# Approximate values from a learned model for possibly hypothetical materials

| Compound | Method | Remark | W_sep [J m-2] |
|---|---|---|---|
| fluorite-structured PbF2(111)–Al3Sc(111) interface | ML-r²SCAN+rVV10 | this method failed a lab check | 0.90 |
| lithium niobate-structured LiTaO3(11−20)–CuPd(110) interface | ML-r²SCAN+rVV10 | this method failed a lab check | 1.23 |
| β-YF3-structured YF3(001)–Pb(111) interface | ML-r²SCAN+rVV10 | this method failed a lab check | 0.39 |
| ZrO2(100) (polar orthorhombic hafnia type)–Pt3Sn(111) interface | ML-r²SCAN+rVV10 | this method failed a lab check | 1.03 |